Estimates for ideal, clean interfaces

## film of YAg(110) on ZrSi2(010)
ML-predicted r2SCAN+rVV10 results
work of separation per unit area: 3.2 J m-2

## film of Co2FeAl(110) on Ag2SO4(011)
ML-predicted r2SCAN+rVV10 results
remark: this method failed a lab check: work of separation
work of separation per unit area: 1.6 J m-2

## P-3m1 TiSe2(0001) on Pm-3m Na3OCl(100)
ML-predicted r2SCAN+rVV10 results
remark: this method failed a lab check: work of separation
work of separation per unit area: 0.5 J m-2

## Fm-3m Pt(100) on R-3c TeO3(01-12)
ML-predicted r2SCAN+rVV10 results
remark: this method failed a lab check: work of separation
work of separation per unit area: 2.4 J m-2

## P-3m1 Sb2Te(0001) on Cmcm CsCuO(010)
ML-predicted r2SCAN+rVV10 results
remark: this method failed a lab check: work of separation
work of separation per unit area: 0.3 J m-2

## film of NbB2(0001) on YAlO3(001)
ML-predicted r2SCAN+rVV10 results
remark: this method failed a lab check: work of separation
work of separation per unit area: 2.2 J m-2

## Fd-3m LaMg2(111) on I4/mcm Zr2Ni(110)
ML-predicted r2SCAN+rVV10 results
work of separation per unit area: 2.3 J m-2

## film of CoSn(0001) on SrSn(010)
ML-predicted r2SCAN+rVV10 results
work of separation per unit area: 1.5 J m-2